Machine-learning estimates, not calculations

crystal	theory	remark	work of separation [J/m²]
P-6m2 WC(10-10) on Fddd Ag2SO4(111)	ML-r2SCAN+rVV10	this method failed a lab check: work of separation	1.26
aluminum(111) bonded to V-terminated cubic perovskite-structured SrVO3(001)	ML-r2SCAN+rVV10	this method has passed no lab check, and failed one on pairs that react	1.5